Estimated by a model fitted to DFT

1. monoclinic hafnium oxide [P21/c], Lu incorporated on the Hf sublattice paired with N in an interstitial position: ML-HSE06 binding energy (positive if they attract) (Lu_Hf(-1) + N_i(0) → Lu_Hf–N_i(-1)) 0.23 eV
2. zinc-blende indium phosphide, S incorporated on the P sublattice paired with N in an interstitial position: estimated HSE06 (remark: shallow levels aren't counted) transition level above valence band (+2/+1) 0.08 eV
3. zinc-blende ZnS, Si incorporated on the Zn sublattice paired with Li in an interstitial position: ML-estimated HSE06 (remark: shallow levels aren't counted) transition level above valence band (+3/+1) 1.74 eV
4. diamond cubic Si [Fd-3m], C on Si's site next to interstitial Mn: ML-HSE06 binding energy (positive if they attract) (C_Si(0) + Mn_i(+2) → C_Si–Mn_i(+2)) -0.09 eV
5. c-indium oxide, Be incorporated on the In sublattice paired with Na in an interstitial position: estimated HSE06 (remark: shallow levels aren't counted) transition level below conduction band (+1/0) 1.83 eV
6. θ-Al2O3 [C2/m], C on O's site next to interstitial N: ML-estimated HSE06 (remark: shallow levels aren't counted) transition level above valence band (+5/+4) 0.03 eV
7. cubic diamond (carbon), Cu in an interstitial position paired with H in an interstitial position: estimated HSE06 binding energy (positive if they attract) (Cu_i(+1) + H_i(0) → Cu_i–H_i(+1)) 0.64 eV
8. HZO [Pc], Fe incorporated on the Hf sublattice paired with H in an interstitial position, an ordered alloy: ML-predicted HSE06 binding energy (positive if they attract) (between neutral defects) 4.64 eV
9. diamond-cubic germanium, S substitutional paired with K in an interstitial position: surrogate HSE06 binding energy (positive if they attract) (S_Ge(0) + K_i(+1) → S_Ge–K_i(+1)) 0.69 eV
10. h-boron nitride [P63/mmc], Na incorporated on the B sublattice paired with O in an interstitial position: ML-estimated HSE06 binding energy (positive if they attract) (Na_B(0) + O_i(0) → Na_B–O_i(0)) 2.37 eV
11. wurtzite gallium nitride [P63mc], P incorporated on the N sublattice paired with Y incorporated on the Ga sublattice: ML-predicted HSE06 binding energy (positive if they attract) (P_N(+1) + Y_Ga(0) → P_N–Y_Ga(+1)) -0.18 eV
12. rhombohedral perovskite lanthanum aluminate, C incorporated on the O sublattice paired with Y incorporated on the La sublattice: estimated HSE06 binding energy (positive if they attract) (C_O(0) + Y_La(0) → C_O–Y_La(0)) 0.18 eV
13. wurtzite zinc oxide, Ge incorporated on the Zn sublattice paired with Ti incorporated on the Zn sublattice: estimated HSE06 (remark: shallow levels aren't counted) transition level above valence band (+4/+2) 1.47 eV
14. cadmium telluride [F-43m], interstitial P diffusion, zinc-blende, q = +1: surrogate HSE06 migration barrier 0.58 eV
15. low quartz (silica), Cd incorporated on the Si sublattice paired with Ga incorporated on the Si sublattice: ML-predicted HSE06 (remark: shallow levels aren't counted) transition level above valence band (0/-1) 1.79 eV
16. monoclinic ZrO2 [P21/c], N on O's site next to a vacancy of Zr: surrogate HSE06 (remark: shallow levels aren't counted) transition level above valence band (0/-2) 2.83 eV
17. 2H-aluminum nitride, S incorporated on the N sublattice paired with Co in an interstitial position: estimated HSE06 binding energy (positive if they attract) (Fermi level at the valence band's top) -1.53 eV
18. 2H-tungsten diselenide, Co in an interstitial position paired with Na in an interstitial position: ML-predicted HSE06 binding energy (positive if they attract) (Co_i(0) + Na_i(+1) + e⁻ → Co_i–Na_i(0)) 0.02 eV
19. disilicon dinitride oxide [Cmc21], Al incorporated on the Si sublattice paired with Y incorporated on the Si sublattice: surrogate HSE06 (remark: shallow levels aren't counted) transition level below conduction band (0/-1) 5.41 eV
20. 4H-SiC [P63mc], N on C's site next to interstitial Co: estimated HSE06 binding energy (positive if they attract) (N_C(+1) + Co_i(0) → N_C–Co_i(+1)) 0.23 eV
21. cubic scandium oxide, Hf incorporated on the Sc sublattice paired with S incorporated on the O sublattice: ML-HSE06 binding energy (positive if they attract) (between neutral defects) 0.38 eV
22. IGZO [P2/m], F incorporated on the O sublattice paired with Ti incorporated on the In sublattice, an ordered alloy: surrogate HSE06 binding energy (positive if they attract) (Fermi level at the conduction band's bottom) -0.26 eV
23. tetragonal tin monoxide, F incorporated on the O sublattice paired with Mn in an interstitial position: estimated HSE06 binding energy (positive if they attract) (F_O(+1) + Mn_i(+1) → F_O–Mn_i(+2)) -0.14 eV
24. zirconium silicate [I41/amd], Be incorporated on the Zr sublattice paired with F in an interstitial position: ML-estimated HSE06 binding energy (positive if they attract) (Be_Zr(-2) + F_i(-1) → Be_Zr–F_i(-3)) -0.64 eV